# Predictions of a model fitted to DFT for known or invented materials

With ML-r2SCAN+rVV10, we obtain for the BN(0001) [P6$_3$/mmc]/SrZn$_2$P$_2$(0001) [P-3m1] interface (remark: this method failed a lab check) a W$_{sep}$ of 0.40 J/m^2.